crystal, symmetry, method, result
Cd1 Pd2 S4 Si1, Pmn2_1, ML-r2SCAN, density-of-states mass of conduction electrons 1.21 m0
Ge1 S1, Pca2_1, ML-r²SCAN+rVV10 and r²SCAN, highest thickness-shear piezoelectric coupling K² 1.9 %